YNi4Se2 in P4_2/mnm | ML-PBEsol | predicted E_gap 0.0 eV
RbPtGa6 in P4/mmm | ML-r²SCAN+rVV10 | predicted E_gap 0.0 eV